Task: estimate the ML-r²SCAN with HSE06's shift result for glassy Si0.55La0.4Zr0.05O0.72N0.72 (remark: a learned potential made the glass; this method failed a lab check).
Answer: estimated Tauc gap 3.9 eV

Task: estimate the ML-r²SCAN with HSE06's shift result for glassy Hf3Ge22Se44S31 (remark: a learned potential made the glass; this method failed a lab check).
Answer: estimated Tauc gap 2.0 eV

Q: What does ML-r²SCAN with HSE06's shift give for glassy Al0.57W0.43O0.879N0.844 (remark: a learned potential made the glass; this method failed a lab check)?
A: The estimated Tauc gap is 3.3 eV.

Task: estimate the ML-r²SCAN with HSE06's shift result for glassy 49.5Al2O3·30.6Na2O·19.8TiO2 (remark: a learned potential made the glass; this method failed a lab check).
Answer: estimated Tauc gap 4.8 eV

Q: What does ML-r²SCAN with HSE06's shift give for amorphous As85Ti15 oxide (remark: a learned potential made the glass; this method failed a lab check)?
A: The estimated Tauc gap is 4.3 eV.

Q: What does ML-r²SCAN with HSE06's shift give for glassy 38B2O3·28Nb2O5·20Al2O3·14Sc2O3 (remark: a learned potential made the glass; this method failed a lab check)?
A: The estimated Tauc gap is 4.5 eV.

Task: estimate the ML-r²SCAN with HSE06's shift result for amorphous Al67Bi24Ca9 oxynitride with 24% N (remark: a learned potential made the glass; this method failed a lab check).
Answer: estimated Tauc gap 3.5 eV

Task: estimate the ML-r²SCAN with HSE06's shift result for glassy Ge17Sb6Te6Se71 (remark: a learned potential made the glass; this method failed a lab check).
Answer: estimated Tauc gap 1.5 eV

Q: What does ML-r²SCAN with HSE06's shift give for glassy Sr0.79Al0.21O0.947N0.105 (remark: a learned potential made the glass; this method failed a lab check)?
A: The estimated Tauc gap is 3.2 eV.

Q: What does ML-r²SCAN with HSE06's shift give for amorphous Zr39Ta32Ge23La6 oxide (remark: a learned potential made the glass; this method failed a lab check)?
A: The estimated Tauc gap is 5.0 eV.

Q: What does ML-r²SCAN with HSE06's shift give for glassy 63.9SiO2·25.9Y2O3·10.2Al2O3 (remark: a learned potential made the glass; this method failed a lab check)?
A: The estimated Tauc gap is 6.3 eV.

Task: estimate the ML-r²SCAN with HSE06's shift result for amorphous Ge14Se38Sb48 (remark: a learned potential made the glass; this method failed a lab check).
Answer: estimated Tauc gap 0.6 eV